Surrogate-model predictions for materials that may not exist.

| Compound | Symmetry | Theory | Cohesive energy [eV per atom] |
|---|---|---|---|
| Bi$_{2}$Pd$_{7}$Se$_{2}$ | C2/m | ML-r2SCAN | 3.70 |
| Li$_{2}$ClF | Pmc2$_{1}$ | ML-r2SCAN+rVV10 | 3.92 |
| LaRh5P3 | Cmcm | ML-r2SCAN | 5.59 |
| LuYS$_{3}$ | P3 | ML-r2SCAN | 5.79 |
| Sc$_{3}$LiNa$_{2}$S$_{6}$ | C2/m | ML-r2SCAN | 4.79 |
| Zn$_{10}$LiCs$_{8}$AsS$_{16}$ | P2 | ML-r2SCAN | 3.08 |
| ordered VGa$_{0.25}$In$_{0.75}$ | C2/m | ML-r2SCAN | 3.67 |
| BiSrBaO$_{4}$ | I4mm | ML-r2SCAN | 4.71 |